These notes report only estimates from a machine-learned model of what the named methods would give, not calculations or measurements. Some random noise has been added.

The predicted relaxed separation energy per unit area for a film of Mg(0001) on YF3(010) (β-YF3 structure) with 9.9e14 atoms/cm² of N at the interface (remark: not checked against measurements), using ML-r2SCAN, is 0.9 J/m².
Checked the ML-r2SCAN+rVV10 relaxed work of separation (cost per unit area of detaching the film, with the impurity on the more favourable face) for Pt(001) bonded to IrO2(110) (rutile structure) with an amount of N equivalent to 0.62 ML in between (remark: this method has passed no lab check, and failed one on pairs that react) and got 1.4 J/m2.
Turning to the Pb(001)/caesium chloride-type RuSi(110) boundary decorated with Si at 9.1 atoms per nm² (remark: not checked against measurements), the ML-r2SCAN film-substrate work of separation (including relaxation, with the impurity remaining on the surface where it is more stable) amounts to 0.9 J/m².
The entry for a film of Al(001) on B-ended AlB2(0001) (aluminium diboride structure) with an amount of B equivalent to 0.91 ML at the interface (remark: this method has passed no lab check, and failed one on pairs that react) records the ML-r2SCAN+rVV10 work of separation after relaxation as about 2.3 J/m2.
The separation energy per unit area (after relaxation, impurity kept on the side that minimizes the energy) that ML-r2SCAN+rVV10 assigns to a film of Ta(110) on Ti2N(111) (anti-rutile structure) with Ti at 0.62 monolayer coverage at the interface (remark: this method has passed no lab check, and failed one on pairs that react) is 3.4 J/m².
For the Cr(110)/Pb-ended PbTiO3(100) (tetragonal perovskite structure) interface with F at a dose of 1.1e15 cm^-2 (remark: this method failed a lab check: a work of adhesion's change between two substrates), we find the ML-r2SCAN+rVV10 separation energy per unit area (after relaxation, impurity kept on the side that minimizes the energy) to be 0.74 J/m2.
The predicted relaxed adhesion energy (work per area to split the interface, minimized over which surface keeps the impurity) for the K(110)/Ta-ended TaN(0001) (tungsten carbide structure) boundary decorated with a sheet density of 6.7e14 Cl atoms per cm² (remark: not checked against measurements), using ML-r2SCAN, is about 0.6 J/m².
[ML-r2SCAN+rVV10] The relaxed film-substrate work of separation for the Sn(100)/β-YF3-type YF3(010) junction incorporating 1.3e15 P atoms per square centimetre (remark: this method failed a lab check: a work of adhesion's change between two substrates) is about 0.55 J/m².
Next is the Sn(100)/WSi2(001) (molybdenum disilicide structure) interface with Cl at a coverage of 1.08 ML (remark: not checked against measurements), where ML-r2SCAN puts the interfacial work of separation (both surfaces relaxed, impurity retained by the one that binds it more strongly) at about 0.5 J/m2.
Going by ML-r2SCAN+rVV10, the film-substrate work of separation (including relaxation, with the impurity remaining on the surface where it is more stable) for the Zn(0001)/β-YF3-type YF3(010) interface with S at a dose of 3.6e14 cm^-2 (remark: this method failed a lab check: a work of adhesion's change between two substrates) should be 0.48 J/m².
